Estimated by a model fitted to DFT

With ML-estimated HSE06, we obtain for substitutional Mg on the Hf site complexed with substitutional I on the O site in HfZrO4 (HZO) (Pc) (ordered mixed crystal) a binding energy (positive if they attract) (I_O(+4) + Mg_Hf(+1) → I_O–Mg_Hf(+5)) of 3.17 eV.